Machine-learning estimates for possibly hypothetical materials:

According to ML-HSE06 hybrid DFT, triclinic C1 S7 Ti1 Y2 (001) [P-1] (from the bulk band edges) has an IP of 6.78 eV.

According to ML-r2SCAN with HSE06's shift, a-Zr–Ta–Ti–O (22.8 at.% Zr, 7.7 at.% Ta, 1.6 at.% Ti and 67.9 at.% O) (remark: a learned potential made the glass; this method failed a lab check) has a predicted Tauc bandgap E_g of 4.71 eV.

According to ML-r2SCAN meta-GGA, InRh2AlO6 [R3] has a predicted electronic band gap of 1.64 eV.

At the ML-r2SCAN+rVV10 level, a-Te–Ti–Zr–Ta–O (19.5 at.% Te, 7.3 at.% Ti, 4.3 at.% Zr, 2 at.% Ta and 67 at.% O) (remark: a learned potential made the glass) shows an E-modulus of 61 GPa.

At the ML-r2SCAN+rVV10 level, a-GeTeSe (atomic ratio Ge:Te:Se = 11:40:49) (remark: a learned potential made the glass) shows a density ρ of 4.93 g/cm³.

According to ML-r2SCAN+rVV10, rhombohedral Ir2 La4 Te1 (10-14) [R-3m] has a workfunction of 2.86 eV.

At the ML-r2SCAN+rVV10 with HSE06 band edges level, a cubic LaPt2(110) contact on tetragonal copper cadmium germanium selenide (001) (remark: this method failed a lab check) shows an n-type SBH of 0.25 eV.

At the ML-HSE06 hybrid DFT level, monoclinic Hg2 Mg2 O3 Se1 (30-1) [C2] (from the bulk band edges) shows an IP of 6.50 eV.